A fitted model's guesses for materials that may not exist (not calculations)

Mg2BN2F (P21, monoclinic)
functional: ML-r2SCAN+rVV10
electron effective mass m*: 0.5 m₀

Cs3SiS3 (C2/m, monoclinic)
functional: ML-r2SCAN+rVV10
electron effective mass m*: 0.7 m₀

La2LiTiS5 (Cmc21)
functional: ML-DFT-r2SCAN
electron effective mass m*: 2.1 m₀

PtPrRbO3 (C2/m, monoclinic)
functional: ML-DFT-r2SCAN
electron effective mass m*: 0.5 m₀

C16H18Br2N2Ni (P21/m, monoclinic)
functional: ML-r2SCAN+rVV10
electron effective mass m*: 11 m₀

B4H12Cl4FeO (Pma2)
functional: ML-r2SCAN+rVV10
electron effective mass m*: 32 m₀

CaTl3K3Br8 (Pmmn, orthorhombic)
functional: ML-r2SCAN+rVV10
electron effective mass m*: 0.6 m₀

K3NaPm3Tl9Se13 (Pm)
functional: ML-r2SCAN+rVV10
electron effective mass m*: 0.5 m₀

K4CuZn3F12 (I4/mmm)
functional: ML-r2SCAN+U
electron effective mass m*: 9 m₀

GeO4Se (P-3, trigonal)
functional: ML-DFT-r2SCAN
electron effective mass m*: 0.7 m₀

BP (P63mc, hexagonal)
functional: ML-r2SCAN+rVV10
electron effective mass m*: 0.4 m₀

C4F12Si (Pnma, orthorhombic)
functional: ML-r2SCAN+rVV10
electron effective mass m*: 2.8 m₀

Cd3Na6Cl2O3F8 (P21, monoclinic)
functional: ML-r2SCAN+rVV10
electron effective mass m*: 1.4 m₀

SnN2O6 (P21/m, monoclinic)
functional: ML-r2SCAN+rVV10
electron effective mass m*: 4 m₀

FrLiCdPo2 (I-4m2)
functional: ML-r2SCAN+rVV10
electron effective mass m*: 0.11 m₀

NH4Al3O5 (C2/c, monoclinic)
functional: ML-DFT-r2SCAN
electron effective mass m*: 0.5 m₀

Li2CuP2O7 (C2/c)
functional: ML-DFT-r2SCAN
electron effective mass m*: 31 m₀

Al7Be4BO16 (P1, triclinic)
functional: ML-DFT-r2SCAN
electron effective mass m*: 0.5 m₀

Rb3NaSr4As4 (R3)
functional: ML-r2SCAN+rVV10
electron effective mass m*: 0.23 m₀

C13H14O5 (P21, monoclinic)
functional: ML-DFT-r2SCAN
electron effective mass m*: 9 m₀

CdFe2OTe3 (Pmc21)
functional: ML-DFT-r2SCAN
electron effective mass m*: 4 m₀

NiLiIO6 (Cm, monoclinic)
functional: ML-DFT-r2SCAN
electron effective mass m*: 3 m₀

BePo (F-43m)
functional: ML-r2SCAN+rVV10
electron effective mass m*: 0.4 m₀

CuBiP2S6 (R-3, rhombohedral)
functional: ML-r2SCAN+rVV10
electron effective mass m*: 0.5 m₀